Properties predicted by machine learning for materials that may not exist:

| formula | space group | case | method | remark | result |
|---|---|---|---|---|---|
| a-Ta15.7Ti11Ga4.7O68.5 | - | - | ML-DFT-r2SCAN | a learned potential made the glass | ΔE_form -2.76 eV per atom |
| V4Zn4O11 | C2/m, no. 12 | - | ML-DFT-r2SCAN | without LO-TO splitting | highest Γ-point phonon frequency 691 cm^-1 |
| InP(001)/V interface | - | - | ML-DFT-r2SCAN | - | interface energy per unit area -0.55 J m-2 |
| Sr3CoC3N3 (0001) surface | P63/m, no. 176 | from the bulk band edges | ML-DFT-HSE06 | - | ionization energy 2.96 eV |
| Bi13Th15La7 | Amm2, no. 38 | - | ML-r2SCAN, quasi-harmonic to first order | - | r2SCAN-calculated average linear thermal expansivity at T = 300 K 9.9 ppm/°C |
| C4H6CaN6O8P2 | P21/c, no. 14 | - | ML-DFT-HSE06 | - | predicted electronic band gap 5.92 eV |
| amorphous Sr56Si37Y7 oxide | - | - | an ML model of a learned potential | - | density ρ 3.90 g/cc |
| Rh3ScB | F-43m, no. 216 | neutral boron monovacancy, B-rich | ML-DFT-r2SCAN | - | formation energy 1.71 eV |
| GaPd9Co2Te2 | P4/mmm, no. 123 | - | ML-DFT-r2SCAN | - | formation energy from the elements -0.23 eV per atom |
| CrRbF3 | C2/m, no. 12 | - | ML-r2SCAN+U and HSE06 | - | ε_inf 2.27 |
| BaLa2(Th3O8)(ThO3)2 | C2/c | - | ML-DFT-r2SCAN | - | formation energy from the elements -3.90 eV per atom |
| Ti11Ge2Bi13Pd22 | C2/m | neutral Ti vacancy, Ti-rich | ML-DFT-r2SCAN | - | formation energy 0.75 eV |
| PdLi2O2 | Immm, no. 71 | chlorine on the oxygen site | ML-r2SCAN with HSE06 band edges | further charges may be stable | ε(0/+1) − Ev 2.08 eV |
| BaZrS3 | Pm-3m | - | ML-DFT-HSE06 | - | ε_inf 7.69 |
| Y2AsSe (10-14) surface | R-3m, no. 166 | - | ML-DFT-r2SCAN | - | γ_surf 0.66 J m-2 |
| Na2CuV2O4F6·2H2O | P21/c, no. 14 | - | ML-r2SCAN+U | - | hole eff. mass 15.5 m_0 |
| PbAu3 | Pm-3m, no. 221 | - | ML-DFT-PBEsol | - | bulk modulus K 111 GPa |
| SrCaBr4 | P2/m | - | ML-r2SCAN+rVV10 | without LO-TO splitting | highest Γ-point phonon frequency 209 cm^-1 |
| chromium metal | Im-3m, no. 229 | Cu as a dilute alloying solute | ML-DFT-r2SCAN | - | solution energy referenced to the solute's elemental chemical potential 0.90 eV |
| interface of CdS with InxGa1−xAs (x = 0.75) (substrate: InP(001)) | - | - | ML-HSE06 + spin-orbit coupling | this method failed a lab check | conduction band offset ΔEc (positive if lower in the first layer) -0.22 eV |
| KCl(100) (Fm-3m) grown on TiGe2(010) (Fddd) | - | - | ML-r2SCAN+rVV10 | this method failed a lab check | ideal work of separation 0.31 J m-2 |
| copper | - | Hf as a dilute alloying solute | ML-DFT-r2SCAN | - | solution energy referenced to the solute's elemental chemical potential 0.60 eV |
| Ba2InAs3Pt2Rh2 | P-4m2, no. 115 | - | ML-DFT-r2SCAN | - | bulk modulus K 96 GPa |
| amorphous P38Si35Ti23Ta4 oxide | - | - | ML-r2SCAN+rVV10 | a learned potential made the glass | Young's modulus 63 GPa |